Values estimated by a neural network for real and hypothetical materials:

When the monolayer h-BN/AuIn2(111) interface is calculated with ML-r2SCAN+rVV10, the unrelaxed separation energy per unit area is 0.28 J m-2.

We ran ML-r2SCAN+rVV10 on monolayer BiOBr on Cd(10-10) and found that its unrelaxed separation energy per unit area is 0.28 J m-2.

When the monolayer HfS2/RuAl(110) interface is calculated with ML-r2SCAN+rVV10, the unrelaxed separation energy per unit area is 1.61 J m-2.

We ran ML-r2SCAN+rVV10 on the monolayer InSe/VTe2 interface and found that its unrelaxed separation energy per unit area is 0.25 J m-2.

We ran ML-r2SCAN+rVV10 on the monolayer α-In2Se3 (tetrahedral In down)/Ni(100) interface and found that its unrelaxed separation energy per unit area is 3.63 J m-2.

When the monolayer GaSe/Pd(111) interface is calculated with ML-r2SCAN+rVV10, the unrelaxed separation energy per unit area is 1.13 J m-2.

When the monolayer BiOCl/ZrSiTe interface is calculated with ML-r2SCAN+rVV10, the unrelaxed separation energy per unit area is 0.20 J m-2.

When the monolayer BiOCl/Ta2Se interface is calculated with ML-r2SCAN+rVV10, the unrelaxed separation energy per unit area is 0.26 J m-2.

When the monolayer HfSe2/VTe2 interface is calculated with ML-r2SCAN+rVV10, the unrelaxed separation energy per unit area is 0.27 J m-2.

When the monolayer SnSe/CoSi2(111) interface is calculated with ML-r2SCAN+rVV10, the unrelaxed separation energy per unit area is 0.94 J m-2.

When the monolayer MoSi2N4/Hf(0001) interface is calculated with ML-r2SCAN+rVV10, the unrelaxed separation energy per unit area is 0.38 J m-2.

We ran ML-r2SCAN+rVV10 on monolayer InSe on TiC(100) and found that its unrelaxed separation energy per unit area is 0.36 J m-2.

We ran ML-r2SCAN+rVV10 on monolayer GaS on Pt(110) and found that its unrelaxed separation energy per unit area is 1.27 J m-2.

We ran ML-r2SCAN+rVV10 on the monolayer arsenene/Y(10-10) interface and found that its unrelaxed separation energy per unit area is 5.05 J m-2.

We ran ML-r2SCAN+rVV10 on the monolayer WSi2N4/Ta(100) interface and found that its unrelaxed separation energy per unit area is 0.81 J m-2.

We ran ML-r2SCAN+rVV10 on monolayer α-In2Se3 (octahedral In down) on Co(10-10) and found that its unrelaxed separation energy per unit area is 3.11 J m-2.

We ran ML-r2SCAN+rVV10 on the monolayer GeSe/Zn(10-10) interface and found that its unrelaxed separation energy per unit area is 0.56 J m-2.

We ran ML-r2SCAN+rVV10 on the monolayer antimonene/TiC(100) interface and found that its unrelaxed separation energy per unit area is 0.60 J m-2.

When the monolayer antimonene/Ag(110) interface is calculated with ML-r2SCAN+rVV10, the unrelaxed separation energy per unit area is 0.91 J m-2.

When the monolayer InSe/Ru(0001) interface is calculated with ML-r2SCAN+rVV10, the unrelaxed separation energy per unit area is 1.46 J m-2.

We ran ML-r2SCAN+rVV10 on the monolayer WSi2N4/Cu3Au(111) interface and found that its unrelaxed separation energy per unit area is 0.45 J m-2.

When the monolayer PdSe2/TiN(100) interface is calculated with ML-r2SCAN+rVV10, the unrelaxed separation energy per unit area is 1.42 J m-2.

When the monolayer BiOI/Os(0001) interface is calculated with ML-r2SCAN+rVV10, the unrelaxed separation energy per unit area is 0.67 J m-2.

When the monolayer Bi2Te3/Co(10-10) interface is calculated with ML-r2SCAN+rVV10, the unrelaxed separation energy per unit area is 2.18 J m-2.

When the monolayer BiOI/TiS2 interface is calculated with ML-r2SCAN+rVV10, the unrelaxed separation energy per unit area is 0.24 J m-2.

When the monolayer ZrSe3/TaS2 interface is calculated with ML-r2SCAN+rVV10, the unrelaxed separation energy per unit area is 0.32 J m-2.

When the monolayer BiOBr/NbC(100) interface is calculated with ML-r2SCAN+rVV10, the unrelaxed separation energy per unit area is 0.45 J m-2.

When monolayer WSi2N4 on RuO2(110) is calculated with ML-r2SCAN+rVV10, the unrelaxed separation energy per unit area is 0.41 J m-2.

When the monolayer Bi2Te3/Tl(10-10) interface is calculated with ML-r2SCAN+rVV10, the unrelaxed separation energy per unit area is 0.45 J m-2.

We ran ML-r2SCAN+rVV10 on the monolayer antimonene/Ir(100) interface and found that its unrelaxed separation energy per unit area is 2.55 J m-2.

We ran ML-r2SCAN+rVV10 on the monolayer BiOBr/TaS2 interface and found that its unrelaxed separation energy per unit area is 0.23 J m-2.

When the monolayer PbI2/Pb(111) interface is calculated with ML-r2SCAN+rVV10, the unrelaxed separation energy per unit area is 0.25 J m-2.